Machine-learning estimates, not calculations

1. germanium, As on Ge's site next to Cl on Ge's site: estimated HSE06 (remark: shallow levels aren't counted) transition level for +1/0 relative to the VBM 0.46 eV
2. crystalline InGaZnO4, with Ga and Zn ordered in rows, substitutional Br on the O site and a single Zn atom replacing Ga side by side: ML-estimated HSE06 (remark: shallow levels aren't counted) position of the +4/+3 level above the VBM 0.05 eV
3. zinc-blende SiGe (F-43m), nearest-neighbor pair of a Ge interstitial and As at a Ge site, an ordered alloy: estimated HSE06 (remark: shallow levels aren't counted) +3/+1 level relative to the VBM 0.05 eV
4. HfZrO4 (Pc), lanthanum replacing a hafnium atom paired with a V_Zr vacancy, an ordered alloy: ML-HSE06 (remark: shallow levels aren't counted) ε(-1/-2) referenced to the valence band edge 1.87 eV
5. A-La2O3, Sr_La-Ni_i pair: ML-predicted HSE06 (remark: shallow levels aren't counted) ε(+1/0) referenced to the valence band edge 2.38 eV
6. bulk 2H-MoS2, nearest-neighbour pair of Na at a site normally held by Mo and F on the S sublattice: ML-estimated HSE06 (remark: shallow levels aren't counted) 0/-1 ionization level above the VBM 0.36 eV
7. wurtzite ZnO, complex of a hafnium atom occupying a zinc site and a K_i interstitial: surrogate HSE06 (remark: shallow levels aren't counted) transition level for +3/+2 relative to the VBM 2.5 eV
8. hafnon, HfSiO4, Ga_Si-V_Si complex: ML-predicted HSE06 (remark: shallow levels aren't counted) transition level above valence band (+1/0) 0.66 eV